ML estimates for real and hypothetical materials (not first-principles results):

Crystal, Symmetry, Case, Method, Result
K2La2Ti3O10, I4/mmm, -, ML-r2SCAN, effective mass of a hole (m*_h) 4 m_0
LiSi₂N₂, R3̄m, -, "ML-HSE06 with spin-orbit coupling where it matters, averaged at 300 K, over all directions", average effective mass of holes with the HSE06 hybrid functional 0.7 m_0
LiSbN₂, I4₁/amd, -, ML-r2SCAN, effective mass of a hole (m*_h) 0.8 m_0
scandium yttrium oxide ScY₃O₆, C2, -, ML-r2SCAN, effective mass of a hole (m*_h) 5 m_0
francium cesium gold fluoride FrCsAu₂F₈, Cmcm, -, ML-r2SCAN, effective mass of a hole (m*_h) 7 m_0
Ta₃AsP₆O₂₄, R3, -, ML-r2SCAN, effective mass of a hole (m*_h) 9 m_0
GaH₇C₃N₃, P6₃22, -, "ML-r2SCAN+rVV10, averaged at 300 K", mean hole effective mass m_h* 3 m_0
lithium yttrium magnesium phosphide Li₄YMgP₃, R3m, -, ML-r2SCAN+rVV10, effective mass of a hole (m*_h) 0.5 m_0
bromine pentafluoride (BrF₅), P1̄, -, ML-r2SCAN+rVV10, effective mass of a hole (m*_h) 4 m_0
calcium aluminum niobium oxide CaAlNbO₅, C2/c, -, ML-r2SCAN, effective mass of a hole (m*_h) 2.8 m_0
samarium ruthenium oxide Sm₂RuO₅, I4/m, -, ML-r2SCAN, effective mass of a hole (m*_h) 5 m_0
Ge₂MoN₄, R3m, carriers: holes, "ML-HSE06 with spin-orbit coupling where it matters, averaged at 300 K", average effective mass of holes with the HSE06 hybrid functional 0.8 m_0
EuCsAs₄O₁₂, P2₁, -, ML-r2SCAN, effective mass of a hole (m*_h) 20 m_0
Ba3Sr3Tl4S6O6, R3m, -, ML-r2SCAN, effective mass of a hole (m*_h) 1.8 m_0
Si4Ge2PtSe13S, P-1, -, ML-r2SCAN+rVV10, effective mass of a hole (m*_h) 2.0 m_0
rubidium cerium tin selenide RbCeSnSe₄, P4/nbm, -, ML-r2SCAN, effective mass of a hole (m*_h) 25 m_0
Na2CS3, P21/c, -, ML-r2SCAN, effective mass of a hole (m*_h) 2.2 m_0
C₆H₄N₆O₈Pb₃, C2/c, -, ML-r2SCAN+rVV10, effective mass of a hole (m*_h) 6 m_0
praseodymium magnesium zinc fluoride Pr₄MgZn₃F₂₀, C2/c, -, ML-r2SCAN+U, effective mass of a hole (m*_h) 9 m_0
C₅H₄O₂N₄, P1̄, -, "ML-r2SCAN+rVV10, without spin-orbit coupling, averaged at 300 K, over all directions", mean hole effective mass m_h* 6 m_0
Nb₂Sc₆LiNa₃O₁₆, P1̄, -, ML-HSE06, effective mass of a hole (m*_h) 4 m_0
rubidium actinium ruthenium sulfide RbAcRu₂S₇, P4/mmm, -, ML-r2SCAN+U, effective mass of a hole (m*_h) 1.3 m_0
barium bismuth magnesium selenide Ba₃Bi₆MgSe₁₃, P2₁/m, -, ML-r2SCAN+rVV10, effective mass of a hole (m*_h) 1.0 m_0
calcium palladium oxide CaPdO₃, P6₃22, -, ML-r2SCAN, effective mass of a hole (m*_h) 4 m_0